Compound & Symmetry & Method & Remark & Result \\
\hline
lithium beryllium gallium chloride (LiBeGaCl$_{4}$) & P2$_{1}$/m & ML-r2SCAN+rVV10 & - & hole density-of-states effective mass 3.77 m0 \\
monoclinic Ta$_{2}$O$_{5}$(110) with a cubic GaAs(110) overlayer & - & ML-r2SCAN+rVV10 & - & shortest distance across the interface 1.93 Å \\
Cu$_{4}$Te$_{2}$SeS & I$\bar{4}$2m & ML-r2SCAN meta-GGA & - & energy of the lowest plasmon mode 2.2 eV \\
BaLi & Pbcm & ML-r2SCAN meta-GGA & - & ρ$_{calc}$ 2.84 g cm⁻³ \\
C30H30Dy2N2O16 & P-1 & ML-r2SCAN+rVV10 shifted to the HSE06 gap & - & zero-frequency electronic refractive index 1.72 \\
copper palladium antimonide (CuPdSb$_{4}$) & P2$_{1}$/c & ML-r2SCAN meta-GGA & - & resistivity–mean free path product along the worst axis 18.2 ×10⁻¹⁶ Ω m² \\
IrGe$_{2}$P$_{3}$ & Cc & ML-r2SCAN meta-GGA & - & second-order elastic constant C$_{66}$ 91.2 GPa \\
barium gallium telluride (BaGa$_{2}$Te$_{4}$) & Cccm & ML-r2SCAN+rVV10 & - & vibrational free energy at 50 K 19.3 meV per atom \\
Rb$_{2}$Tl$_{4}$H$_{3}$Se$_{3}$Br$_{3}$ & Cm & ML-r2SCAN+rVV10 shifted to the HSE06 gap & - & energy at which direct absorption first reaches 1 per micrometre 2.14 eV \\
NaAlOS & Pmc2$_{1}$ & ML-r2SCAN+SOC & - & band gap E$_{g}$ including spin-orbit coupling (r2SCAN) 4.13 eV \\
I-4 Ni3P(110) on P63/mmc InGaO3(11-20) & - & ML-r2SCAN+rVV10 with HSE06 band edges & this method failed a lab check & hole injection barrier 2.92 eV \\
intermetallic Mg$_{5}$RhAu$_{6}$ & Immm & ML-r2SCAN meta-GGA & - & imaginary part of the interband dielectric function at 2 eV 17.7 \\